amorphous Sn67Te33; ML-r2SCAN+rVV10 (remark: a learned potential made the glass); formation energy: 0.0 eV/atom
HfNbCAs (P63mc); ML-r2SCAN; enthalpy of formation: -1.0 eV/atom
BaLuHO2 (Imma); ML-r2SCAN, with HSE06's ε∞; static dielectric constant κ: 18
a-Te76Ge24; ML-HSE06 (remark: a learned potential made the glass); estimated electronic band gap ignoring tail states: 1.2 eV
barium magnesium tungstate (Fm-3m), O-site vacancy (V_O), growth conditions most conducive to defect formation; ML-r2SCAN with HSE06 band edges (remark: further charges may be stable); formation energy ΔEf with the Fermi level at the center of the bandgap: -0.8 eV
Ta3In2N (P4_132), (321) facet; ML-r2SCAN; surface formation energy: 1.5 J/m^2
amorphous Ge45Sb27Zr28; ML-r2SCAN+rVV10 (remark: a learned potential made the glass); formation energy: -0.2 eV/atom
BaB4 (I4/mmm), B_i migration, path: the easiest; ML-r2SCAN on a learned potential's paths; diffusion energy barrier: 0.8 eV
NaAuSe4 (P2_1/m), (100) facet, from the bulk band edges; ML-r2SCAN; ionization energy: 5.0 eV
Ti3Ga on Si(111), with segregated Zr; ML-r2SCAN; energy per unit interface area: -0.2 J/m^2
CePuO5 (C2/c), O antisite on the Ce site (O_Ce), growth conditions most conducive to defect formation; ML-r2SCAN with HSE06 band edges (remark: further charges may be stable); formation energy ΔEf with the Fermi level at the center of the bandgap: 4.8 eV
Y3NS2 (Immm), (100) surface; ML-RPBE; energy of hydrogen adsorption with the revised Perdew–Burke–Ernzerhof (RPBE) functional: -0.2 eV
lutetium tantalate (P2/c), In incorporated on the Ta sublattice (In_Ta); an ML model of the study of a defect (r2SCAN, against HSE06's band edges, with one trapped carrier's self-interaction removed) (remark: further charges may be stable); defect formation energy E_f (EF at midgap, most favorable chemical potentials): 0.5 eV
Rh5Bi8 (C2/m), (201) facet; ML-r2SCAN+rVV10; vacuum work function: 4.1 eV
zirconium (P6_3/mmc), isolated Y solute atom; ML-r2SCAN; solution energy E_sol (elemental solute reference): 0.4 eV
largely disordered LaRe/a-Al2O3 interface; ML-r2SCAN (remark: a learned potential made the glass); rigid work of separation: 3.5 J/m^2